These calculated values have been blurred a little, so none is exact

approximate HSE run on GeO2 (space group P3121), Cl migration by the vacancy mechanism, α-quartz, on O's site, paired with a vacancy of O, charge +3 (remark: The guest and the vacancy have formal charges of one sign, so they may repel, and be kept together only by the definition) finished: migration barrier (along [0 0 1]) = 3.16 eV